Neural-network predictions for real and hypothetical materials

solid solution of tungsten in aluminum at a temperature of 550 K by ML-r2SCAN -> free energy change per solute atom on segregation from the bulk to grain boundaries -0.36 eV
ordered YAl$_{5.5}$Ga$_{5.5}$Co [C2/m, monoclinic] by ML-r2SCAN -> ω$_p$ 3.92 eV
HfSe$_3$ (001) [P2$_1$/m]/ZnSe (110) [F-43m] junction by ML-r2SCAN+rVV10 with HSE06 band edges -> valence band offset of HfSe$_3$ with respect to ZnSe 0.28 eV
LaSnAsNH [Pca2$_1$, orthorhombic], (110)-oriented surface by ML-r2SCAN -> VBM depth below vacuum 4.13 eV